Neural-network predictions for possibly hypothetical materials (not first-principles results):

orthorhombic Sb$_3$CuZn (#63) by ML-r²SCAN => bulk modulus B 60 GPa
tetragonal La$_2$IrPdC (#123) by ML-r²SCAN => estimated VBM–CBM gap 0.00 eV